Estimated by a model fitted to DFT

According to ML-estimated r2SCAN+rVV10, a NaInSe2(10-14)/Sr3Ti2O7(001) stack has an ideal work of separation (W_sep) of 0.45 J/m2. According to ML-estimated r2SCAN+rVV10, a ZrTe(10-11)/Nd2O2Se(0001) stack (remark: this method failed a lab check: work of separation) has an ideal work of separation (W_sep) of 1.5 J/m2. According to ML-estimated r2SCAN+rVV10, a SrTiN2(001)/Xe(100) stack has an ideal work of separation (W_sep) of 0.25 J/m2. At the ML-estimated r2SCAN+rVV10 level, a Ni(100)/NbSe2(0001) stack shows an ideal work of separation (W_sep) of 2.1 J/m2. At the ML-estimated r2SCAN+rVV10 level, an Al(100)/IrO2(101) stack shows an ideal work of separation (W_sep) of 4.5 J/m2. According to ML-estimated r2SCAN+rVV10, a MgPd(111)/CoGa3(111) stack has an ideal work of separation (W_sep) of 3.03 J/m2. According to ML-estimated r2SCAN+rVV10, a ZrNi3(10-10)/Re(10-11) stack has an ideal work of separation (W_sep) of 5.59 J/m2. At the ML-estimated r2SCAN+rVV10 level, Ce(111) on Mo-ended Mo2B(001) (CuAl2 structure) (remark: this method has passed no lab check, and failed one on pairs that react) shows a separation work of 3.69 J/m2. According to ML-estimated r2SCAN+rVV10, a Pd7Se4(110)/Ti5Al2C3(0001) stack has an ideal work of separation (W_sep) of 4.38 J/m2. At the ML-estimated r2SCAN+rVV10 level, a Cu(110)/SiTe2(01-11) stack shows an ideal work of separation (W_sep) of 1.89 J/m2. At the ML-estimated r2SCAN+rVV10 level, P4/mmm FePd(001) on Pnnm CrB4(101) shows an ideal work of separation (W_sep) of 4.53 J/m2. At the ML-estimated r2SCAN+rVV10 level, F-43m ZnS(110) on P-3m1 Rb2PtC2(10-10) shows an ideal work of separation (W_sep) of 0.38 J/m2. At the ML-estimated r2SCAN+rVV10 level, a BaTe3(100)/Ag2BaS2(10-11) stack shows an ideal work of separation (W_sep) of 0.45 J/m2. According to ML-estimated r2SCAN+rVV10, an Ag(100)/ErSb(100) stack has an ideal work of separation (W_sep) of 1.41 J/m2. At the ML-estimated r2SCAN+rVV10 level, a FeB(210)/Ir2Si(100) stack shows an ideal work of separation (W_sep) of 4.24 J/m2. According to ML-estimated r2SCAN+rVV10, P6/mmm NbB2(0001) on I4/mmm Mn2Au(110) has an ideal work of separation (W_sep) of 3.81 J/m2.